# Learned estimates of DFT results for materials that may not exist

With ML-r2SCAN, we obtain for Cu$_{4}$PdIn$_{3}$Te$_{8}$ in P$\bar{4}$ a predicted band gap of 0.0 eV.
With ML-r2SCAN, we obtain for a Cd$_{3}$Pb gate on HfO$_{2}$, with 4.5 O/nm² at the interface (remark: a learned potential made the glass) a unrelaxed work of separation of 2.6 J/m².
Calculations on FeSc$_{2}$TaS$_{6}$ in P312 with ML-r2SCAN+rVV10 yield a shear modulus of 40 GPa.
With ML-HSE06, we obtain for amorphous aluminum lanthanum yttrium oxynitride (Al$_{0.5}$La$_{0.26}$Y$_{0.24}$O$_{1.265}$N$_{0.156}$) (remark: a learned potential made the glass) a predicted gap with tail states of 4.3 eV.
Calculations on the (01-12) surface of Ra3ZrNb2O9 in P-3m1 with an ML model of the study of adsorption in HSE06 (starting from r2SCAN's structures) yield an adsorption energy of CO by HSE06 of -1.1 eV.
Calculations on ZrCo/SiGe(110) with ML-r2SCAN with HSE06 band edges (remark: this method failed a lab check) yield an electron barrier of 0.5 eV.
With ML-r2SCAN+rVV10, we obtain for Na$_{2}$ZnSn$_{2}$S$_{6}$ in Fdd2 (at 300 K) an isotopically pure lattice thermal conductivity of 0.7 W/(m K).
Calculations on a neutral O-site vacancy (VO) in Ca$_{3}$Ga$_{4}$O$_{9}$ in Cmm2 (O-rich) with ML-r2SCAN yield a defect formation energy of 4.1 eV.
Calculations on a (10$\bar{1}$1)-oriented ErLu$_{2}$Al$_{9}$ surface in R$\bar{3}$m with ML-r2SCAN yield a work function of 3.9 eV.
With ML-r2SCAN, we obtain for Sr(SeH)2 in P212121 a predicted band gap of 3.4 eV.
Calculations on SbO(VO$_{4}$) in P2$_{1}$2$_{1}$2$_{1}$ with ML-r2SCAN yield a static permittivity of 10.
Calculations on Mg$_{4}$Pd$_{3}$Au$_{2}$ in C2/m with ML-r2SCAN yield a bulk modulus of 105 GPa.
Calculations on the (010) surface of NdBCSe in Cmce with ML-RPBE yield an adsorption energy of Cl by RPBE of 0.4 eV.
With ML-r2SCAN, we obtain for a largely disordered AlCu gate on HfO$_{2}$ (remark: a learned potential made the glass; this method failed a lab check) an effective work function of 3.6 eV.
Calculations on CsLaS$_{2}$ in R$\bar{3}$m with ML-r2SCAN+rVV10 yield an energy of formation of -2.2 eV per atom.
With ML-r2SCAN, we obtain for K$_{2}$Na$_{2}$H$_{12}$OsN in P$\bar{1}$ a mean electron mass of 1.8 electron masses.
Calculations on V3Pd on AlN(10-10) with ML-r2SCAN with HSE06 band edges (remark: this method failed a lab check) yield an electron barrier of 2.6 eV.
With ML-r2SCAN, we obtain for Ca2TeO4 in Aem2 (remark: without LO-TO splitting) a top optical phonon of 732 cm⁻¹.
Calculations on Si0.625Ge0.3125Sn0.0625/Al0.9375Ga0.0625P on AlAs0.4375P0.5625(001) with ML-HSE06 with spin–orbit coupling (remark: this method failed a lab check) yield a hole barrier from the first layer into the second of 1.2 eV.
With ML-r2SCAN+rVV10, we obtain for RuAl(110) bonded to Si-terminated Ti$_{3}$SiC$_{2}$(0001) (remark: this method failed a lab check) a work of separation of 4.2 J/m².
Calculations on Li$_{4}$AlRh$_{3}$F$_{16}$ in Fmm2 with ML-r2SCAN yield a hole mass of 15 m_e.
Calculations on GaMn$_{2}$F$_{7}$ in P4mm with ML-r2SCAN yield a predicted band gap of 2.7 eV.
Calculations on Ag$_{10}$Sn$_{5}$Te$_{8}$ in F$\bar{4}$3m with ML-r2SCAN+rVV10 yield a predicted band gap of 0.1 eV.
Calculations on ZrO(CO$_{3}$) in P2$_{1}$/m with ML-r2SCAN+rVV10 yield a shear modulus of 51 GPa.